Estimates, from a fitted model

Columns: ML-estimated modulus of compression [gigapascals]; ML-estimated Young's modulus [GPa]
Ni7O3: 180 165
LiAl(WO4)2: 136 163
BaCa2SO6: 82 99
LaPdSn: 84 98
CrS2: 59 108
Zr5.95Cr0.6375In0.2125Te2.2: 110 142
P2CoO4: 56 73
Si2Os: 222 298
Ni2Mo3S: 248 268
Li2TiV2O8: 70 107
LaMn0.31Ga0.69O3: 164 183
CdYSeO: 75 89
PdCoSb: 139 124
Ti2NiTe5: 39.0 58
In2B4Fe5: 173 224
Zn5Si2As2P4: 79 121